tetragonal ordered Mg0.25Hg0.75S [I-42m] | ML-r2SCAN+rVV10 | cohesive energy with SOC 2.6 eV per atom
tetragonal Rb2TeBr6 (rubidium hexabromotellurate) [P4/mnc] | ML-r2SCAN shifted to the HSE06 gap + SOC | n(589 nm) 2.5
rhombohedral Ni2ZnWO6 [R3] | ML-DFT-r2SCAN | elastic anisotropy index Aᵁ 0.7
tetragonal HfPt2 [I4/mmm] | ML-DFT-r2SCAN | bulk/shear modulus ratio 3.8
R-3 MnTiO3(01-12) on P42/m La2Pd2O5(100) | ML-r2SCAN+rVV10 | closest atomic contact across the interface 2.0 Å
rhombohedral CaLa2Co9 [R-3m] | ML-DFT-r2SCAN | daylight transmittance of a 10 nm film 20 %
orthorhombic La3Ir4Ge4 [Immm] | ML-DFT-r2SCAN | imaginary part of the dielectric constant due to interband transitions at 1.25 eV 25
monoclinic TiGa6Nb2 [C2/m] | ML-DFT-r2SCAN | second-order elastic constant C13 73 GPa
InV7O19 [P-6c2] | ML-DFT-r2SCAN | hole mass parallel to the c-axis 9 m_0
triclinic LaPaTl5InGeSe9 [P-1], vacant germanium site, in the growth that favours it most | ML-r2SCAN+rVV10 with HSE06 band edges (remark: further charges may be stable) | E_f(q = +1, EF = E_VBM) 1.2 eV
Cu3AcTe4 [I-42m] | ML-r2SCAN+rVV10 | volume per atom 27 A^3/atom
orthorhombic Ca2Au3Al [Fmmm] | ML-DFT-r2SCAN | opaque-surface solar absorptance α_sol 31 %